Within ML-r2SCAN with hybrid band edges, a monolayer MoSe2 channel with an a-Nb0.8Pr0.2O2.3 dielectric (remark: a learned potential made the glass; this method failed a lab check; 4f levels left out) is found to have an electron tunneling barrier of 0.45 eV.

Within ML-r2SCAN with hybrid band edges, a Ge7Sn channel with an a-ScO0.91N0.39 dielectric (remark: a learned potential made the glass; this method failed a lab check) is found to have an electron tunneling barrier of 2.36 eV.

a GaN channel with an a-Y0.8P0.2O1.7 dielectric was studied in ML-r2SCAN with hybrid band edges (remark: a learned potential made the glass; this method failed a lab check), where its electron tunneling barrier equals 2.25 eV.

Within ML-r2SCAN with hybrid band edges, a GaSb channel with an a-Mg0.6La0.4O1.2 dielectric (remark: a learned potential made the glass; this method failed a lab check) is found to have an electron tunneling barrier of 2.24 eV.

a 4H-SiC channel with an a-B0.7Zn0.3O1.35 dielectric was studied in ML-r2SCAN with hybrid band edges (remark: a learned potential made the glass; this method failed a lab check), where its electron tunneling barrier equals 1.41 eV.

Within ML-r2SCAN with hybrid band edges, a GaN channel with an a-La0.7Hf0.3O1.65 dielectric (remark: a learned potential made the glass; this method failed a lab check) is found to have an electron tunneling barrier of 1.81 eV.

an InGaSb2 channel with an a-Y0.9Si0.1O1.55 dielectric was studied in ML-r2SCAN with hybrid band edges (remark: a learned potential made the glass; this method failed a lab check), where its electron tunneling barrier equals 2.93 eV.

a GaN channel with an a-Si0.8Ga0.2O1.38N0.35 dielectric was studied in ML-r2SCAN with hybrid band edges (remark: a learned potential made the glass; this method failed a lab check), where its electron tunneling barrier equals 2.86 eV.